Machine-learning estimates, not calculations

We ran ML-predicted r²SCAN+rVV10 on the Ag(111)/IrO2(101) (rutile structure) interface (remark: this method has passed no lab check, and failed one on pairs that react) and found that its work of separation is 1.48 J/m².

When a MoB2(01-12)/WB2(10-12) stack is calculated with ML-predicted r²SCAN+rVV10, the work of separation is 4.33 J/m².

When a MgGeAs2(110)/AgAlSe2(110) stack is calculated with ML-predicted r²SCAN+rVV10, the work of separation is 1.18 J/m².

When a V2GaC(0001)/Ti5Si3(10-10) stack is calculated with ML-predicted r²SCAN+rVV10, the work of separation is 4.89 J/m².

We ran ML-predicted r²SCAN+rVV10 on P6/mmm ZrB2(11-20) on P21212 Pd7Se4(010) and found that its work of separation is 3.94 J/m².

We ran ML-predicted r²SCAN+rVV10 on a Ti2AlC(0001)/AlN(10-10) stack (remark: this method failed a lab check: work of separation) and found that its work of separation is 3 J/m².

When Ti(0001) on C(001) (diamond structure) is calculated with ML-predicted r²SCAN+rVV10 (remark: this method failed its lab check), the work of separation is 5.38 J/m².

When a PdSb2(110)/Li2Te(110) stack is calculated with ML-predicted r²SCAN+rVV10 (remark: this method failed a lab check: work of separation), the work of separation is 0.77 J/m².

When the Ba(110)/ZnF2(110) (rutile structure) interface is calculated with ML-predicted r²SCAN+rVV10 (remark: this method failed a lab check: a work of adhesion's change between two substrates), the work of separation is 2.3 J/m².

When a Cr3Si(100)/PtGe2(101) stack is calculated with ML-predicted r²SCAN+rVV10, the work of separation is 3.73 J/m².

When a FeNi3(111)/Nb3B2(110) stack is calculated with ML-predicted r²SCAN+rVV10, the work of separation is 4.59 J/m².

We ran ML-predicted r²SCAN+rVV10 on an YCu5(0001)/cubic CuI(100) stack (remark: this method failed a lab check: work of separation) and found that its work of separation is 1.08 J/m².

We ran ML-predicted r²SCAN+rVV10 on the Tl(0001)/YF3(001) (β-YF3 structure) interface (remark: this method failed a lab check: a work of adhesion's change between two substrates) and found that its work of separation is 0.42 J/m².

When a CuInS2(110)/NdOCl(001) stack is calculated with ML-predicted r²SCAN+rVV10, the work of separation is 0.29 J/m².

We ran ML-predicted r²SCAN+rVV10 on Cmcm YGe(001) on F-43m SiGe(110) (remark: this method failed a lab check: work of separation) and found that its work of separation is 1.71 J/m².

When a Ba2ZrO4(001)/Mg3NF3(100) stack is calculated with ML-predicted r²SCAN+rVV10, the work of separation is 2.09 J/m².